Estimated by a model fitted to DFT

Calculations on L12 VRh$_3$(100) grown on cubic SrTl(100) with ML-r²SCAN+rVV10 yield a work of separation of 2.9 J/m².
Calculations on Pnma NiSi(001) on Fm-3m LaSb(100) with ML-r²SCAN+rVV10 yield a work of separation of 1.7 J/m².